compound & space group & case & method & remark & result \\
\hline
Ba1 La2 O5 Pt1 & P4/mbm, No. 127 & Si-for-O substitution & ML-DD-RSH-CAM & further charges may be stable & acceptor level (-/0) above E$_{v}$ 2.72 eV \\
TaAsO4 & Pc & - & ML-r²SCAN & - & static k value 23.2 \\
Bi1 Ga1 O6 W1 & P31c, No. 159 & migration of the O vacancy, ion charge: -2, path: the easiest & ML-HSE06 on a learned potential's paths & - & migration barrier 0.98 eV \\
CuAu (101)–Ti-terminated Ti$_{5}$Si$_{3}$ (10$\bar{1}$1) interface & - & - & ML-r²SCAN+rVV10 & this method failed a lab check & work of separation (WoS) 3.23 J/m² \\
a-SiO$_{2}$ with a Tc$_{3}$Ru overlayer & - & - & ML-r²SCAN & a learned potential made the glass & work of separation with slabs frozen at the interface geometry 1.25 J/m² \\
Cu1 Li1 Na2 Se8 Y4 & Cm, No. 8 & - & ML-r²SCAN+rVV10 & without LO-TO splitting & maximum zone-center phonon frequency (no LO-TO splitting) 264 cm⁻¹ \\
Zn2Ga2Te3Se & C2 & - & ML-r²SCAN & - & directionally averaged lattice thermal conductivity κ$_{l}$ at room temperature for a monoisotopic composition (Peierls–Boltzmann equation, r2SCAN) 8.7 W/m-K \\
Co1 La1 N3 (103) & P2$_{1}$/m, No. 11 & - & ML-r²SCAN & - & E$_{vac}$ − E$_{F}$ 3.19 eV \\
P21/m HfSe3(001) on Fm-3m ZrO2(110), fit 2 & - & - & ML-r²SCAN+rVV10 with HSE06 band edges & - & VBO (HfSe$_{3}$ relative to ZrO$_{2}$) 0.48 eV \\
NiAsS & P213 & (110) surface & ML-r²SCAN & - & E$_{vac}$ − E$_{F}$ 5.25 eV \\
carbon & P6$_{3}$/mmc, No. 194 & single gallium impurity atom & ML-r²SCAN+rVV10 & - & impurity solution energy relative to its pure element 6.91 eV \\
Cl3 F7 O2 Os1 Sb2 (10$\bar{1}$) & P1, No. 1 & - & ML-r²SCAN+rVV10 & - & IP 7.92 eV \\
Hf6 O20 Rh4 Sn1 & Pnma, No. 62 & - & ML-r²SCAN & - & high-frequency dielectric constant 6.23 \\
Ga2 O5 Si1 & Pnma, No. 62 & Hf-for-Si substitution & ML-r²SCAN with HSE06 band edges & further charges may be stable & acceptor level (-/0) above E$_{v}$ 5.53 eV \\
single-layer Bi$_{2}$Se$_{3}$ on a Cu (100) electrode & - & - & ML-r²SCAN+rVV10 & - & unrelaxed interfacial cleavage energy 1.52 J/m² \\
single-layer WSSe (S side down) on a Rh (111) electrode & - & - & ML-r²SCAN+rVV10 with HSE06 band edges & this method failed a lab check & n-type SBH 0.80 eV \\